ML-r²SCAN gives SbLaPd4Si4 (P4/mmm) an interband ε2 (0.5 eV) of 56.
ML-r²SCAN predicts that amorphous P46B33Co21 (remark: a learned potential made the glass) has a mean bond length of 2.211 Å.
ML-r²SCAN gives tetragonal SbAgIn5 (P4/mmm) an absorption of a small sphere in water (700 to 1350 nm) of 1.90 μm²/μm³.
ML-r²SCAN predicts that Sc4MgRh5 (P4/mmm) has a lowest plasma frequency of 4.10 eV.
ML-r²SCAN gives Zr3Mg2Zn9 (Immm) a resistivity times mean free path along worst axis of 28.5 ×10⁻¹⁶ Ω m².
ML-r²SCAN gives trigonal Au16Pd3Ir (P321) a states at Fermi level with spin-orbit coupling of 0.398 per eV per atom.
ML-r²SCAN gives Ca3Mg10Ga25Sn2 (Cmcm) a density of 4.88 g/cm³.
ML-r2SCAN shifted to the HSE06 gap predicts that monoclinic SbO5As (C2/c) has a birefringence at 589 nm of 0.042.
ML-r2SCAN+rVV10 shifted to the HSE06 gap gives orthorhombic K4CsH5 (Immm) an onset of direct absorption at 10 per μm of 4.43 eV.
ML-r2SCAN+rVV10 gives trigonal Y3Tm4P3S6 (P31m) a cohesive energy of 5.92 eV/atom.
ML-r2SCAN+rVV10 gives rhombohedral FrAtCl2 (R-3m) an estimated least direct gap with spin-orbit coupling of 2.04 eV.
ML-r2SCAN+U gives orthorhombic V2O3F (Amm2) (temp. 300 K) a median free path (heat carriers) of 25.7 nm.